Learned estimates of DFT results.

tetragonal Cu3PSe4 [I-42m], Mg(Cu) by ML-DD-RSH-CAM (remark: further charges may be stable) => donor level (0/1+) above E_v 1.12 eV
monoclinic BaAsSe3 [P21/c], F(Se) by ML-r²SCAN+rVV10 with HSE06 band edges (remark: further charges may be stable) => donor level (0/1+) above E_v 0.92 eV
orthorhombic In3NaK2Te6 [Pna21] by ML-DFT-r2SCAN => clamped-ion permittivity ε_∞ computed with the r2SCAN functional 6.24
RhO2/InAlAs2(001) contact by ML-DFT-r2SCAN => energy per unit interface area -4.57 J/m2
tetragonal Ga12Zn [I4/mmm], (110)-oriented surface by ML-DFT-r2SCAN => work function 4.25 eV
orthorhombic HfBeN2 [Pna21] by ML-r²SCAN, quasi-harmonic to first order => α_V/3 at 300 K (r2SCAN) 4.9 ppm/K
tetragonal SnZn4Ca5 [P4/mmm] by ML-DFT-r2SCAN => formation energy -0.33 eV per atom
orthorhombic ScLa3S6 [Pnnm], neutral V(S), under sulfur-rich conditions by ML-r²SCAN+rVV10 => defect formation enthalpy ΔH_f 3.09 eV
Hf6AlSn3B2Sb3 [Pnma] by ML-DFT-r2SCAN => bulk elastic modulus 107 GPa
hexagonal Hf [P6/mmm], dilute-limit Si incorporation by ML-DFT-r2SCAN => dissolution energy from the elemental solute -0.58 eV
BeSiAs2 [I-42d], C on As's site by ML-DFT-HSE06 (remark: further charges may be stable) => acceptor level (1-/0) above E_v 0.05 eV
orthorhombic BaP10 [Cmc21], (101)-oriented surface by ML-DFT-r2SCAN => surface energy γ 0.37 J/m2
La3RuN4S [R3m] by ML-DFT-r2SCAN (remark: without LO-TO splitting) => highest optical phonon frequency at Γ 735 1/cm
tetragonal MnInYb2O8 [I-4m2], (100)-oriented surface, from the bulk band edges by ML-r²SCAN+U => E_vac − E_VBM 6.91 eV
tetragonal HgMgSi2P4 [I-4], temperature: 300 by ML-DFT-r2SCAN => average lattice thermal conductivity κ_L at 300 K without isotope scattering (Boltzmann transport equation, r2SCAN) 6.8 W/mK
triclinic Cu4MgCr2Al2O20As4 [P1] by ML-r²SCAN+U => predicted band gap 0.81 eV
Ti4W7Ge6 [Im-3m] by ML-DFT-r2SCAN => average linear thermal expansion coefficient at 300 K 7.6 ppm/K
orthorhombic AlZrSc4 [Cmmm] by ML-DFT-r2SCAN => formation energy -0.13 eV per atom
Sr5Hf4S13 [I4/mmm], (001) surface by ML-r²SCAN+rVV10 => E_vac − E_VBM 4.75 eV
NiSi2(111)/WSi2N4 monolayer by ML-r²SCAN+rVV10 => work of adhesion W_adh for rigid separation 0.32 J/m2
monoclinic Li7KH32F40 [C2/m] by ML-DFT-HSE06 => predicted band gap 9.76 eV
non-crystalline Hf27.2Zr5Al1.3O66.4 by ML-r²SCAN+rVV10 (remark: a learned potential made the glass) => density ρ 8.73 g/cc
monoclinic TiCaO3 [P21/m], (001)-oriented surface, from the bulk band edges by ML-DFT-r2SCAN => E_vac − E_VBM 6.61 eV
orthorhombic In2Cd3As2Se2S [Imm2] by ML-DFT-r2SCAN => clamped-ion permittivity ε_∞ computed with the r2SCAN functional 8.6
hexagonal Ga9Co2La [P6/mmm], (10-13)-oriented surface by ML-RPBE => DFT (RPBE) adsorption energy for O* -0.68 eV
a-CoAlSi (atomic ratio Co:Al:Si = 76:4:20) by ML-DFT-r2SCAN (remark: a learned potential made the glass; the modulus is about 15% above a fully relaxed glass's) => modulus of elasticity in tension 171 GPa
BaTc(PO4)2 [C2/m] by ML-DFT-r2SCAN => formation energy -2.52 eV per atom
monoclinic MgAg2SiSe3S [Cm], Sr(Ag) by ML-DFT-HSE06 (remark: further charges may be stable) => donor level (0/1+) above E_v 1.89 eV
AlZr6N4 [P63/mmc] by ML-vdW-DF-cx => formation energy -1.53 eV per atom
NiH2 [Fm-3m] by ML-DFT-r2SCAN => Drude plasma energy ħΩ_p 6.57 eV
orthorhombic Ag5Cu6Ga8TiMg [Cmm2], (100)-oriented surface by ML-DFT-r2SCAN => E_ads(O) from r2SCAN -0.70 eV
triclinic C12H15Cl2NO4 [P-1] by ML-r²SCAN+rVV10 => hole effective mass 11.2 m_e